Surrogate-model predictions

Formula	Space group	Case	Functional	Remark	Result
bixbyite indium(III) oxide	-	interstitial Mo diffusion, +3 charge state	ML-predicted r2SCAN	-	migration barrier 1.77 eV
hafnon (hafnium orthosilicate)	-	Se incorporated on the O sublattice paired with Ga incorporated on the Si sublattice	ML-predicted HSE06	shallow levels aren't counted	transition level above valence band (+2/+1) 1.24 eV
2H-MoS2	P63/mmc	Cl on S's site next to P on Mo's site	ML-estimated HSE06	shallow levels aren't counted	transition level above valence band (0/-1) 1.36 eV
4H-silicon carbide	-	O incorporated on the C sublattice paired with Cl incorporated on the C sublattice	ML-HSE06	-	binding energy (positive if they attract) (Fermi level at mid-gap) -0.05 eV
diamond cubic silicon	-	vanadium interstitial defect paired with an Al substitutional	estimated HSE06	shallow levels aren't counted	transition level below conduction band (+2/+1) 1.12 eV
ordered ferroelectric Hf₀.₅Zr₀.₅O₂	-	interstitial Ag diffusion, neutral	surrogate r2SCAN	-	migration barrier 1.18 eV
rhombohedral lithium tantalate	-	interstitial Cd diffusion, neutral	ML-predicted HSE06	-	migration barrier 0.93 eV
quartz (silicon dioxide)	P3₂21, #154	Hf incorporated on the Si sublattice paired with B incorporated on the Si sublattice	ML-HSE06	shallow levels aren't counted	transition level below conduction band (0/-1) 5.68 eV